Properties predicted by machine learning for real and hypothetical materials:

Crystal & Space group & Case & Method & Remark & Result \\
\hline
tetragonal Ba$_2$Si$_2$SnAs$_2$P$_2$ & P422 & Ir substitutional on Sn & an ML model of the study of a defect (r2SCAN, against HSE06's band edges) & further charges may be stable & defect formation energy at mid-gap under the most favorable growth conditions 2.77 eV \\
rhombohedral Al$_{10}$Zn$_4$MgO$_{20}$ & R3m & - & ML-DFT-r2SCAN & - & bulk modulus 203 GPa \\
tetragonal La$_5$Ge$_2$Si & I4/mcm & (211) slab & ML-DFT-r2SCAN & - & electron work function 2.78 eV \\
monoclinic Pd$_6$Ca$_3$S$_5$O$_{10}$ & P2$_1$ & (100) slab & ML-DFT-r2SCAN & - & surface energy σ 0.59 J/m^2 \\
NaCr3Te3 & P63/m & - & ML-DFT-HSE06 & - & predicted bandgap 1.06 eV \\
orthorhombic copper antimony ditelluride & Pnma & - & ML-DFT-r2SCAN & - & α$_V$/3 at 300 K 15.4 ppm/°C \\
triclinic CsBa$_8$AsP$_3$RuBr$_{10}$ & P1 & - & ML-r2SCAN+rVV10 & - & predicted bandgap 0.61 eV \\
1L-TiS$_3$/TaC(100) & - & - & ML-r2SCAN+rVV10 & - & work of adhesion W$_{adh}$ for rigid separation 0.99 J/m^2 \\
cubic InMn$_3$C & Pm-3m & (211) slab & ML-DFT-r2SCAN & - & surface energy σ 1.65 J/m^2 \\
monoclinic Mg$_4$Hf$_2$B$_2$SO$_{14}$ & C2/m & - & ML-DFT-r2SCAN & - & bulk modulus 159 GPa \\
AgGdHg7Zn7Se8S8 & Cm & - & ML-r2SCAN+rVV10 & - & G 17.2 GPa \\
CdS(10-10) with a TiSi overlayer & - & - & ML-DFT-r2SCAN & - & interfacial energy 0.22 J/m^2 \\
CdS(10-10) with a VRh overlayer & - & - & ML-DFT-r2SCAN & - & interfacial energy 0.52 J/m^2 \\
monoclinic In$_6$B$_4$Mo$_3$O$_{24}$ & C2/c & - & ML-r2SCAN+U & without LO-TO splitting & top zone-centre optical mode 1292 cm^-1 \\
amorphous Al60Si24Y16 oxide & - & - & ML-DFT-r2SCAN & a learned potential made the glass & predicted band gap E$_g$ including band-tail states 4.41 eV \\
tetragonal RhNb$_{14}$Ta & P4/mmm & - & ML-DFT-r2SCAN & - & predicted bandgap 0.00 eV \\
a-Ge$_{0.51}$Te$_{0.22}$As$_{0.15}$In$_{0.12}$ & - & - & ML-r2SCAN+rVV10 & a learned potential made the glass & ΔE$_f$ 0.04 eV per atom \\
tetragonal La$_7$Zn$_4$Fe$_4$As$_{12}$Ru$_7$ & I4mm & - & ML-DFT-r2SCAN & - & room-temperature resistivity 112 micro-ohm cm \\
amorphous silicon magnesium oxynitride (Si$_{0.75}$Mg$_{0.25}$O$_{0.968}$N$_{0.521}$) & - & - & an ML model of a learned potential & - & specific mass 2.68 g/cm3 \\
orthorhombic Zn$_2$BaSi$_2$O$_7$ & Cmcm & neutral vacancy on the Si sublattice, μ_Si at the Si-rich limit & ML-DFT-r2SCAN & - & formation energy 12.64 eV \\
In$_{0.75}$Ga$_{0.25}$As$_{0.75}$Sb$_{0.25}$/AlAs$_{1-x}$Sb$_x$ (x = 0.625) heterostructure, coherently strained to (110)-oriented InP & - & - & ML-HSE06 with spin–orbit coupling & this method failed a lab check & valence band offset of In$_{0.75}$Ga$_{0.25}$As$_{0.75}$Sb$_{0.25}$ with respect to AlAs$_{0.375}$Sb$_{0.625}$ 0.31 eV \\
triclinic Ba$_4$H$_4$C$_{10}$Cl$_2$O$_3$ & P-1 & at 300 kelvin & ML-DFT-r2SCAN & - & lattice contribution to thermal conductivity in the isotopically pure limit 3.3 W/mK \\
CuHg2VSe4 & I-42m & (001) surface & ML-r2SCAN+rVV10 & - & IP 5.19 eV \\
1L-arsenene/Ag(100) & - & - & ML-r2SCAN+rVV10 & - & work of adhesion W$_{adh}$ for rigid separation 0.82 J/m^2 \\